Estimates for ideal, clean interfaces

Formula  Theory  Remark  Work of separation [J/m2]
film of TiIr<sub>3</sub>(100) on InPO<sub>4</sub>(001)  estimated r²SCAN+rVV10  this method failed a lab check: work of separation  2.47
film of PaN(100) on CrB<sub>4</sub>(101)  estimated r²SCAN+rVV10  -  2.59
Pm-3m HoTl(111) on P63/mmc Pt2Si3(0001)  estimated r²SCAN+rVV10  -  2.81
film of WC(10-11) on TiO<sub>2</sub>(100) (P4<sub>2</sub>/mnm)  estimated r²SCAN+rVV10  this method failed a lab check: work of separation  2.21
SrO-terminated cubic perovskite-structured SrTiO<sub>3</sub>(001)/Sr(111) interface  estimated r²SCAN+rVV10  this method failed a lab check: a work of adhesion's change between two substrates  0.74
film of MoGe<sub>2</sub>(001) on Ni<sub>3</sub>Sn<sub>4</sub>(100)  estimated r²SCAN+rVV10  -  2.8
film of Ba<sub>3</sub>SnO(100) on BaMoO<sub>3</sub>(110)  estimated r²SCAN+rVV10  -  1.33
Pa-3 FeS2(100) on Fd-3m Si(100)  estimated r²SCAN+rVV10  -  1.78
Cmcm Zr3AlN(021) on Fm-3m Ag(110)  estimated r²SCAN+rVV10  -  2.57
F-43m ZrCoBi(110) on C2/m AlNbO4(110)  estimated r²SCAN+rVV10  -  1.64
film of Bi<sub>2</sub>Ru<sub>2</sub>O<sub>7</sub>(111) on LaPb<sub>3</sub>(111)  estimated r²SCAN+rVV10  -  1.98
film of Bi(0001) on WSi<sub>2</sub>(110)  estimated r²SCAN+rVV10  -  1.52
Fm-3m CoSi2(110) on Pm-3m TbZn(110)  estimated r²SCAN+rVV10  -  2.99
film of ScAl<sub>3</sub>N<sub>4</sub>(010) [wurtzite (11-20)] on LaInO<sub>3</sub>(110)  estimated r²SCAN+rVV10  -  2.35
film of Li(111) on ThSe(100)  estimated r²SCAN+rVV10  -  0.82
film of Ta<sub>2</sub>C(0001) on Pt<sub>2</sub>Te<sub>3</sub>(0001)  estimated r²SCAN+rVV10  -  2.17
film of Ti(10-10) on TbPO<sub>4</sub>(110)  estimated r²SCAN+rVV10  this method failed a lab check: work of separation  2.19
film of CoB(210) on Zr<sub>3</sub>Te(110)  estimated r²SCAN+rVV10  -  4.44
film of Nb<sub>4</sub>N<sub>5</sub>(100) on BaS<sub>3</sub>(100)  estimated r²SCAN+rVV10  this method failed a lab check: work of separation  2.35
Pnma PdGe(101) on P3121 BeF2(10-11)  estimated r²SCAN+rVV10  this method failed a lab check: work of separation  0.48
P42/n Hf3Ge(110) on Pnma CaTiO3(001)  estimated r²SCAN+rVV10  this method failed a lab check: work of separation  2.68
film of Nb<sub>2</sub>C(201) on Ti<sub>3</sub>AlC(100)  estimated r²SCAN+rVV10  -  4.54
film of Ni<sub>2</sub>In<sub>3</sub>(0001) on HfSi(001)  estimated r²SCAN+rVV10  -  2.21
film of NbSi<sub>2</sub>(10-10) on Ta<sub>2</sub>Ni(101)  estimated r²SCAN+rVV10  -  4.96
film of RbIO<sub>3</sub>(11-20) on NaRhO<sub>2</sub>(0001)  estimated r²SCAN+rVV10  -  0.82
film of Ni<sub>2</sub>B(211) on Mo<sub>3</sub>Ga(110)  estimated r²SCAN+rVV10  -  4.74
C2/m TaSb2(10-1) on I4/mcm SrS2(100)  estimated r²SCAN+rVV10  this method failed a lab check: work of separation  0.6
R-3m PtCoO2(0001) on P63/mmc Zr2InN(0001)  estimated r²SCAN+rVV10  -  7.11
film of Mg<sub>2</sub>Sn(111) on CaCd<sub>2</sub>As<sub>2</sub>(10-11)  estimated r²SCAN+rVV10  -  0.83
P63/mmc Cd(10-10) on R-3m CuInO2(11-20)  estimated r²SCAN+rVV10  this method failed a lab check: work of separation  1.24
FeB-structured TiSi(110)/TiAl(101) interface  estimated r²SCAN+rVV10  this method has passed no lab check, and failed one on pairs that react  3.04
film of Cu<sub>2</sub>MgSiS<sub>4</sub>(010) on Li<sub>2</sub>PdO<sub>2</sub>(001)  estimated r²SCAN+rVV10  -  0.4